| Compound | Symmetry | Method | Total (electronic + ionic) dielectric constant |
|---|---|---|---|
| Ca₂SeS | P3m1 | ML-r2SCAN and r2SCAN+rVV10 | 9.1 |
| Ta₂YCsO₇ | R3 | ML-DFT (r2SCAN) | 24.0 |
| Al₂PbO₅ | Cmcm | ML-r2SCANh | 14.7 |
| KNpO2(NO3)3 | C2/c | ML-DFT-PBEsol | 5.22 |
| C2H3KS3 | P21/c | ML-r2SCAN and r2SCAN+rVV10 | 4.89 |
| In₂Sc₃N₅ | P3̄m1 | ML-DFT (r2SCAN) | 41.9 |
| In₂BaO₄ | P2₁/m | ML-DFT (r2SCAN) | 12.7 |
| SnCu₂TiAs₂P₂O₁₆ | P1̄ | ML-r2SCAN0 | 9.1 |
| C₁₈H₃₂Cl₂N₂O₄ | P1̄ | ML-PBEsol+U | 4.09 |
| SnNaLaTe₃ | P2₁/m | ML-r2SCAN and r2SCAN+rVV10 | 23.5 |
| Ca₂BO₃Br | P2₁/c | ML-DFT (r2SCAN) | 8.0 |
| IrMoMg₂La₄O₁₂ | Cc | ML-r2SCAN and HSE06 | 24.0 |